Machine-learned estimates follow: all values approximate what the named method would give, and none is a calculation or measurement. Some random noise has been added.

When Ba(110) in contact with VC(110) (rock salt structure) across an interface containing P at 2.33 monolayer coverage (remark: not checked against measurements) is treated with surrogate r2SCAN, the relaxed separation energy per unit area is 0.8 J/m².
Surrogate r2SCAN+rVV10 predicts the impurity-modified work of separation for an overlayer of Ni(001) on PdCoO2(01-12) (delafossite structure) with S at an areal density of 13.1 nm^-2 at the buried interface (remark: this method has passed no lab check, and failed one on pairs that react) to be 0.77 J/m².
Question: For the Mo(110)/C-ended W2C(110) (ζ-Fe2N structure) interface with a sheet density of 7.5e14 Al atoms per cm² (remark: this method has passed no lab check, and failed one on pairs that react), what is the relaxed work of adhesion in surrogate r2SCAN+rVV10? Answer: 3.81 J/m2.
Checked the surrogate r2SCAN film-substrate work of separation (including relaxation, with the impurity remaining on the surface where it is more stable) for the interface between Cu(111) and NiGe(210) (MnP structure) containing 12.0 atoms/nm² of Ti (remark: not checked against measurements) and got 2.52 J/m2.
Here the relaxed adhesion energy (work per area to split the interface, minimized over which surface keeps the impurity) for the Ta(110)/wurtzite-type AlN(11-20) boundary decorated with 0.95 ML of S (remark: this method failed its lab check) is given by surrogate r2SCAN+rVV10 as 0.7 J/m².
For Pd(001) bonded to BaO-ended BaTiO3(001) (cubic perovskite structure) with Ti impurities at 3.8e14 cm⁻² in between (remark: this method failed a lab check: a work of adhesion's change between two substrates), the surrogate r2SCAN+rVV10 interfacial work of separation is 1.49 J/m2.
Density functional theory with surrogate r2SCAN puts the separation energy per unit area (after relaxation, impurity kept on the side that minimizes the energy) for the Ru(0001)-on-rhombohedral perovskite-type LaAlO3(10-14) interface carrying 7.4 atoms of C per square nanometre (remark: not checked against measurements) at 1.3 J/m².
